Values estimated by a neural network for possibly hypothetical materials.

Within ML-r2SCAN+rVV10, the TaSe2/1L-GeS junction is found to have a work of adhesion W_adh for rigid separation of 0.33 J m⁻².